{"formula": "Pt3Sn(111) on OsB2(110) (ruthenium diboride structure)", "xc": "ML-r2SCAN+rVV10", "remark": "this method failed a lab check", "W_adh (upper limit 2 × metal surface energy) [J m⁻²]": 3.39}
{"formula": "Bi(0001)–IrO2(110) (rutile type) interface", "xc": "ML-r2SCAN+rVV10", "remark": "this method failed a lab check", "W_adh (upper limit 2 × metal surface energy) [J m⁻²]": 0.70}
{"formula": "Pt3Sn(111)–BaF2(111) (fluorite type) interface", "xc": "ML-r2SCAN+rVV10", "remark": "this method failed a lab check", "W_adh (upper limit 2 × metal surface energy) [J m⁻²]": 0.52}
{"formula": "Na(110)–VSi-terminated V3Si(001) (A15 type) interface", "xc": "ML-r2SCAN+rVV10", "remark": "this method failed a lab check", "W_adh (upper limit 2 × metal surface energy) [J m⁻²]": 0.53}